A fitted model's guesses for real and hypothetical materials.

## amorphous Cr88H12 at 2.292 g/cm³
ML-r²SCAN+rVV10 results
remark: a learned potential made the glass
formation energy: 0.47 eV atom⁻¹

## monoclinic Li2LuZnO4 (lithium lutetium zinc oxide) (C2/c)
ML-r²SCAN+U results
estimated band gap: 0.12 eV